Estimates, from a fitted model

# ML-estimated elastic modulus E [GPa]; ML-estimated shear modulus [GPa]; ML-estimated Debye temperature [K]
ZnIn2 is 45.3, 16.6, 188
Pr5Ni6As11 is 121, 46.0, 283
Ru0.96Co0.04Ge (space group P2_13, cubic) is 214, 80, 386
Re2O (space group P6_3/mmc, hexagonal) is 374, 149, 404
MgO4 is 95, 37.2, 521
MgNi2O3 is 243, 96, 662
Co5GeB2 is 226, 86, 470
N0.86Zr0.14C is 35.0, 13.9, 310
Nb3.29Pt0.71 is 230, 81, 330
TiCo0.873Pt0.097 is 153, 57, 383
Sc6Fe23 is 170, 65, 426
ZnTiPt2Sb2 (space group F-43m, cubic) is 122, 45.7, 250
Ti1.58Si1.42AlC2 is 296, 125, 752
Yb2Dy2Sc2Si6O21 is 196, 69, 534
NS1.96Se0.04 (space group Fm-3m, cubic) is 14.3, 5.8, 190
Y5Al12Ga5Si6Fe4 is 160, 64, 456
Ta0.15V0.85C is 471, 209, 836
HfTiWC3 (space group Fm-3m, cubic) is 483, 205, 617
NbCo is 230, 81, 382
Nd1.9Eu0.1O3 is 144, 54, 372
Ca2AsN3 is 148, 60, 510
Ni3.04Al0.308Ga0.572Ta0.08 is 211, 79, 432
GdMgAl2 is 102, 43.1, 345
Na3Cd2PtS6 is 51, 19.6, 246